These calculated values have been blurred a little, so none is exact.

Result for the β-(AlxGa1−x)2O3 (x = 0.375)–β-Al1.5In0.25Ga0.25O3 heterointerface (substrate: β-Ga2O3(001)) (remark: this method failed a lab check: barrier for holes), approximate dielectric-dependent hybrid + SOC level, ΔE_v (β-Al0.75Ga1.25O3 relative to β-Al1.5In0.25Ga0.25O3): about 0.14 eV.
The table lists the approximate HSE06 hybrid DFT relative energy when substituting for Ge in the bulk-like region of Ge (main interface site = 0) for Te in place of Ge or Si at the interface of Ge on Si(001) (1.69×10¹⁴ per cm²) as about 0.14 eV.
The E_bind of the vacancy-impurity complex (attractive if > 0) obtained with approximate r2SCAN meta-GGA for the ruthenium–vacancy pair moving on the silver sublattice in silver is 0.0 eV.
Approximate HSE06 + SOC predicts the change in n-type Schottky barrier height for sample 4 of the contact of amorphous Ni0.50Si0.50 on silicon with Si replaced by Sb at plane 3, site 3 (4 Si neighbours) to be about -0.9 eV.
The approximate r2SCAN meta-GGA value of the E_m along [0 0 1] for Ti migration by the interstitial mechanism in Ga2O3 (C2/m, β-phase, charge +2) (remark: In r2SCAN a form with the displaced host atom further from the guest, or the host further rearranged, lies up to 0.2 eV below the lowest compact form; In r2SCAN, at the highest saddle, a mostly filled level lies 0.21 eV above the host's conduction edge, so with that method's gap the defect may not hold this charge there; The program warned of excitonic_instability at the lowest form or on the highest hop, so an electronic state may not be the lowest; At the highest saddle the closed shell isn't the lowest electronic state) is about 1.35 eV.
The approximate HSE06 hybrid DFT data give the shift of the VBO and CBO (In0.5Al0.5As − InP) for Cl as an interstitial at the interface of In0.5Al0.5As on InP(001) (1.43×10¹⁴ per cm²) (remark: a nearly equal site gives another shift) as about -0.07 eV.
For reference, the approximate r2SCAN with HSE06 band edges hole barrier height for the Ti5Ge3–Si(111) interface is about 0.80 eV.
Approximate PBE0 predicts the metastable (+2/+3) CTL above the VBM for a chlorine-for-oxygen substitution (Cl_{O}) in monoclinic zirconia (P21/c) (remark: the host may rearrange around Cl_O(+3)) to be 1.0 eV.
Next is migration of the palladium interstitial in yttrium oxide (Ia-3, bixbyite, neutral), where approximate r2SCAN meta-GGA puts the E_m (3D) at about 0.5 eV.
In approximate HSE06 hybrid DFT, the metastable (-2/-1) CTL below the CBM associated with Ge on Ga's site next to a vacancy of Ga in β-Ga2O3 (C2/m) is 2.7 eV.
The pair binding energy (positive if bound) for neutral defects for the indium–calcium complex (In_{Ga}–Ca_{Ga}) in gallium nitride, according to approximate HSE06 hybrid DFT, is 0.19 eV.
